compound	method	remark	estimated Tauc-plot optical bandgap [eV]
amorphous Ti–Nb–Bi–O (24.8 at.% Ti, 5 at.% Nb, 3.3 at.% Bi and 66.9 at.% O)	ML-r2SCAN with HSE06's shift	a learned potential made the glass; this method failed a lab check	3.9